Sc3MoAl4 (space group I4/mmm, #139)
functional: ML-r2SCAN meta-GGA
interband ε2 (0.75 eV): 35.4

Y2IrAs6 (space group C2/m, #12)
functional: ML-r2SCAN meta-GGA
interband ε2 (1.25 eV): 17.3

Hf10PbO21 (space group P-1, #2)
functional: ML-DFT (PBEsol)
predicted least direct gap: 3.36 eV

SrFe3Ga2 (space group P6/mmm)
functional: ML-r2SCAN meta-GGA
largest atomic moment: 2.75 μB

W10H12Cu2N10O2 (space group P21/c, #14)
functional: ML-r²SCAN+rVV10
distance to the next conduction band of its spin: 0.09 eV

La6Al3Co4Ir2 (space group Cmcm)
functional: ML-r2SCAN meta-GGA
remark: probably metallic, and in good metals electrons carry most of the heat
minimum lattice thermal conductivity: 0.507 W/(m K)

V3Cd3Si2 (space group Cmcm, #63)
functional: ML-r2SCAN meta-GGA
interband ε2 (1.5 eV): 25.1

Rh6Ge2B (space group P-62m, #189)
functional: ML-r2SCAN meta-GGA
lowest plasma frequency: 2.70 eV

Mn27O26 (space group Fm-3m, #225)
functional: ML-HSE06 hybrid DFT
density: 5.44 g/cm³

Rb2KBiCl6 (space group Fm-3m)
functional: ML-r²SCAN+rVV10 shifted to the HSE06 gap
Abbe number: 25.0

Y2Ta2Sn3GeN8 (space group C2/m), at 300 K
functional: ML-r2SCAN meta-GGA
lattice thermal conductivity: 5.1 W/(m K)

Sc3MgAu4 (space group P4/mmm, #123)
functional: ML-r2SCAN meta-GGA
bulk over shear modulus: 2.84